Estimates from a network trained on simulations for materials that may not exist:

At the ML-r²SCAN level, Ag3InGeO5 (Pna21) shows a mh of 3.9 m_e.
According to ML-r²SCAN, orthorhombic KAgZrS3 (Cmcm) has a mh of 0.67 m_e.
At the ML-r²SCAN level, Rb3PO3S (P-1) shows a mh of 17.8 m_e.
At the ML-r2SCAN+rVV10 level, tetragonal NaAcSeCl2 (P4/nmm) shows a mh of 1.75 m_e.